Machine-learning estimates, not calculations

estimated r2SCAN+rVV10 run on tetragonal Bi2O2Se(112) with a cubic Ta(110) overlayer (remark: this method failed a lab check: work of separation) finished: separation work = 3.43 J m⁻²
estimated r2SCAN+rVV10 run on tetragonal Ba2CaWO6(101) with a hexagonal WB2(0001) overlayer (remark: this method failed a lab check: work of separation) finished: separation work = 0.89 J m⁻²
estimated r2SCAN+rVV10 run on cubic TmIn3(100) with a tetragonal Hf3Ge2(100) overlayer finished: separation work = 2.54 J m⁻²
estimated r2SCAN+rVV10 run on cubic CdF2(110) with a cubic YB12(110) overlayer (remark: this method failed a lab check: work of separation) finished: separation work = 2.18 J m⁻²
estimated r2SCAN+rVV10 run on P63/mcm Nb5N6(10-10) on P-6m2 WC(10-10) finished: separation work = 3.73 J m⁻²
estimated r2SCAN+rVV10 run on rhombohedral KPrO2(10-14) with a monoclinic Cu6Sn5(001) overlayer (remark: this method failed a lab check: work of separation) finished: separation work = 0.8 J m⁻²
estimated r2SCAN+rVV10 run on tetragonal In(101) with a trigonal Ni2In3(0001) overlayer finished: separation work = 1.62 J m⁻²
estimated r2SCAN+rVV10 run on TiAl(101) bonded to ZrO2(−111) (baddeleyite type) (remark: this method failed a lab check: a work of adhesion's change between two substrates) finished: ideal work of separation (W_sep) = 1.62 J m⁻²
estimated r2SCAN+rVV10 run on monoclinic Ti8Se3(001) with an orthorhombic MoP2(010) overlayer finished: separation work = 2.56 J m⁻²
estimated r2SCAN+rVV10 run on cubic MgAg(111) with a hexagonal C(0001) overlayer finished: separation work = 0.65 J m⁻²
estimated r2SCAN+rVV10 run on cubic Gd2O3(110) with a cubic Ir2P(110) overlayer (remark: this method failed a lab check: work of separation) finished: separation work = 1.68 J m⁻²
estimated r2SCAN+rVV10 run on P63/mmc Tl(10-11) on Pnma PtGe(001) finished: separation work = 1.36 J m⁻²